| crystal | method | remark | formation energy [eV/atom] |
|---|---|---|---|
| amorphous Si27Te73 | ML-r2SCAN+D3 | a learned potential made the glass | 0.03 |
| melt-quenched amorphous Mg23.6Si14.2Sr5.2O57.1 | ML-r2SCAN meta-GGA | a learned potential made the glass | -2.99 |
| amorphous Ge28Sb3S55Si14 | ML-r2SCAN+D3 | a learned potential made the glass | -0.35 |
| melt-quenched amorphous Si–Ta–O–N (27.9 at.% Si, 8.3 at.% Ta, 38.3 at.% O and 25.5 at.% N) | ML-r2SCAN meta-GGA | a learned potential made the glass | -2.06 |
| melt-quenched amorphous Si–Ti–Sc–O–N (26.8 at.% Si, 5.1 at.% Ti, 4.8 at.% Sc, 47.4 at.% O and 15.8 at.% N) | ML-r2SCAN meta-GGA | a learned potential made the glass | -2.50 |
| a-Sb52Si18S30 | ML-r2SCAN+D3 | a learned potential made the glass | -0.17 |
| amorphous Se51Y49 oxynitride with 12% N | ML-r2SCAN meta-GGA | a learned potential made the glass | -2.43 |
| amorphous Ge85Al15 oxide | ML-r2SCAN meta-GGA | a learned potential made the glass | -2.23 |
| melt-quenched amorphous Si–La–O–N (21.6 at.% Si, 16.9 at.% La, 47.3 at.% O and 14.1 at.% N) | ML-r2SCAN meta-GGA | a learned potential made the glass | -2.85 |
| melt-quenched amorphous GaSe (atomic ratio Ga:Se = 14:86) | ML-r2SCAN+D3 | a learned potential made the glass | -0.12 |
| amorphous Ge20Si10S70 | ML-r2SCAN+D3 | a learned potential made the glass | -0.35 |
| amorphous Ir20Te40Se40 | ML-r2SCAN+D3 | a learned potential made the glass | -0.36 |
| melt-quenched amorphous Si16.7Y10.9Ta6.5O65.9 | ML-r2SCAN meta-GGA | a learned potential made the glass | -3.20 |
| amorphous Si54Mg34Al12 oxide | ML-r2SCAN meta-GGA | a learned potential made the glass | -2.95 |
| melt-quenched amorphous La22.1Al10.9Si5.8O61.2 | ML-r2SCAN meta-GGA | a learned potential made the glass | -3.45 |
| melt-quenched amorphous AsSb (atomic ratio As:Sb = 86:14) | ML-r2SCAN+D3 | a learned potential made the glass | 0.04 |
| melt-quenched amorphous GeAsSbSeS (atomic ratio Ge:As:Sb:Se:S = 9:23:19:19:30) | ML-r2SCAN+D3 | a learned potential made the glass | -0.11 |
| melt-quenched amorphous GeSbTeSe (atomic ratio Ge:Sb:Te:Se = 42:20:12:26) | ML-r2SCAN+D3 | a learned potential made the glass | -0.01 |
| melt-quenched amorphous Ge26.2Al6.5Ti1.7O65.6 | ML-r2SCAN meta-GGA | a learned potential made the glass | -2.32 |
| melt-quenched amorphous Ti18.9Si12.9Ta1.3O66.9 | ML-r2SCAN meta-GGA | a learned potential made the glass | -2.93 |
| melt-quenched amorphous SbTe (atomic ratio Sb:Te = 22:78) | ML-r2SCAN+D3 | a learned potential made the glass | 0.05 |
| melt-quenched amorphous GaSbTe (atomic ratio Ga:Sb:Te = 23:19:58) | ML-r2SCAN+D3 | a learned potential made the glass | -0.17 |
| amorphous Mg57Cu43 oxide | ML-r2SCAN meta-GGA | a learned potential made the glass | -2.19 |
| amorphous Si11As5Te68Se16 | ML-r2SCAN+D3 | a learned potential made the glass | 0.02 |